Q: What does ML-r2SCAN give for Ta$_{46}$Fe$_{30}$B$_{24}$ glass (remark: a learned potential made the glass)?
A: The mass density is 13.07 g/cm³.

Task: estimate the ML-r²SCAN+rVV10 result for amorphous Si48Bi29Y23 oxynitride with 35% N (remark: a learned potential made the glass).
Answer: mass density 5.26 g/cm³

Q: What does ML-r2SCAN give for Ta$_{83}$Ti$_7$Sr$_6$Si$_4$ glass (remark: a learned potential made the glass)?
A: The mass density is 13.77 g/cm³.

Q: What does ML-r²SCAN+rVV10 give for amorphous Bi28S45Te27 (remark: a learned potential made the glass)?
A: The mass density is 5.33 g/cm³.